# ML estimates for real and hypothetical materials

P42/mnm IrO2(110) on Fm-3m MgO(100); ML-r2SCAN+rVV10; interface dipole Δ 1.97 eV
Ge/In0.125Al0.375Ga0.5As0.4375P0.5625 on In0.125Ga0.875As(001); ML-HSE06 + SOC; estimated band gap of the second layer 1.80 eV
Al4AgPd3La2 (P-4m2); ML-r2SCAN; Poisson's ratio ν 0.413
Tm2Mn2Zn19Sn (P63mc); ML-r2SCAN; solar absorptance of an opaque sample 34.1 %
AlVTb (P4/nmm); ML-r2SCAN; total DOS at the Fermi energy 0.598 per eV per atom
Cr2Zn15Zr2HfSb4 (P3m1); ML-r2SCAN; mean-field transition temperature TMF 825 K
Sc8Se3Sr4 (C2/m); ML-r2SCAN; ρλ 49.7 ×10⁻¹⁶ Ω m²
La6Cu7Si2B12Ir9 (P2/m); ML-r2SCAN; intensity reflection coefficient at 550 nm 47.0 %